Properties predicted by machine learning for possibly hypothetical materials (not first-principles results)

| Formula | Space group | System | Functional | Remark | Result |
|---|---|---|---|---|---|
| La2W2O9 | P-1 | interstitial Na | an ML model of the study of a defect (r2SCAN, against HSE06's band edges, with one trapped carrier's self-interaction removed) | further charges may be stable | energy of formation of the defect with the Fermi energy at the gap centre, in the growth limit that favours it -0.17 eV |
| cubic Cd3BeSe4 | #215 | Bi_Se | an ML model of the study of a defect (r2SCAN+rVV10, against HSE06's band edges, with one trapped carrier's self-interaction removed) | further charges may be stable | energy of formation of the defect with the Fermi energy at the gap centre, in the growth limit that favours it 1.60 eV |
| monoclinic AuSiAs | #5 | Al_Si, in the growth that favours it most | ML-r2SCAN with HSE06 band edges | further charges may be stable | formation energy with the Fermi level at midgap 0.38 eV |
| SrGeN2 | P21/c | Li on Sr's site, in the growth that favours it most | ML-r2SCAN with HSE06 band edges | further charges may be stable | formation energy with the Fermi level at midgap 1.48 eV |
| monoclinic BeMgSe2 | #8 | Ga_Be, in the growth that favours it most | ML-r2SCAN+rVV10 with HSE06 band edges | further charges may be stable | formation energy with the Fermi level at midgap 0.39 eV |
| monoclinic GeIrSe | #4 | Cl_Se, in the growth that favours it most | ML-r2SCAN with HSE06 band edges | further charges may be stable | formation energy with the Fermi level at midgap 1.13 eV |
| orthorhombic Sr3AlP3 | #64 | Sm_Sr, in the growth that favours it most | ML-r2SCAN+rVV10 with HSE06 band edges | further charges may be stable | formation energy with the Fermi level at midgap 0.35 eV |
| CuGaO2 | R-3m | V on Ga's site, in the growth that favours it most | ML-r2SCAN with HSE06 band edges | further charges may be stable | formation energy with the Fermi level at midgap 0.79 eV |